formula  symmetry  system  functional  remark  result
(In,P)Ox-inserted amorphous SiO2/HfO2 (inserted cations: 50% In, 50% P)  -  -  ML-r2SCAN  a learned potential made the glass; this method failed a lab check; the HfO2 is largely crystalline  Vth change -0.257 V
MgTi16Mo4Rh  P3  neutral titanium monovacancy, Ti-rich  ML-r2SCAN  -  E_f 1.46 eV
SrCo3(P2O7)2  P21/c  -  ML-r2SCAN+U  -  bulk modulus K 96 GPa
GaSb0.8125As0.1875/Al0.375In0.625As heterostructure, pseudomorphic on AlP(001)  -  -  ML-HSE06 + spin-orbit coupling  this method failed a lab check  ΔEc (In0.625Al0.375As relative to GaAs0.1875Sb0.8125) -0.16 eV
AlGaAs2 with an a-La0.7Hf0.3O1.41N0.16 overlayer  -  -  ML-r2SCAN with hybrid band edges  a learned potential made the glass; this method failed a lab check  CBO (barrier for electrons) 1.25 eV
ZrNi2Ga on diamond(001)  -  -  ML-r2SCAN  -  specific interface energy γi 3.69 J/m2
In0.5Al0.0625Ga0.4375As/AlP heterostructure, pseudomorphic on GaSb(001)  -  -  ML-HSE06 + spin-orbit coupling  this method failed a lab check  ΔEv (In0.5Al0.0625Ga0.4375As relative to AlP) 0.48 eV
ZnSnAs2  I-42d  antisite tin on the zinc sublattice  ML-r2SCAN with HSE06 band edges  further charges may be stable  transition level ε(+1/0) measured from the VBM 0.77 eV
NaBiSe2  P-31m  -  ML-r2SCAN+rVV10  -  effective mass of electrons 0.220 m_0
Mg2In5  P4/mbm  -  ML-r2SCAN  -  free-carrier plasma frequency 7.44 eV
CsAgZnSe2  P-42m  at 300 K  ML-r2SCAN+rVV10  -  lattice thermal conductivity κ_pure of isotopically pure material 0.80 W/(m K)
amorphous Zr–Te–Se (32 at.% Zr, 30 at.% Te and 38 at.% Se)  -  -  ML-r2SCAN with HSE06's shift  a learned potential made the glass; this method failed a lab check  predicted optical band gap Eg from the Tauc plot 1.39 eV
Sm2H6C3NO4  P21/c  -  ML-r2SCAN  -  electronic contribution to the dielectric constant from r2SCAN 3.21
GaAs/Al0.1875Ga0.8125As0.25P0.75 on AlAs0.875Sb0.125(001)  -  -  ML-HSE06 + spin-orbit coupling  this method failed a lab check  ΔEv (GaAs relative to Al0.1875Ga0.8125As0.25P0.75) 0.27 eV
orthorhombic FeSi2  -  hydrogen interstitial, in the growth that favours it most  ML-r2SCAN with HSE06 band edges  further charges may be stable  midgap formation energy 1.48 eV
P42/mnm V8N(110) on P63/m AcBr3(10-11)  -  -  ML-r2SCAN+rVV10 with HSE06 band edges  this method failed a lab check  Schottky barrier height for electrons 1.18 eV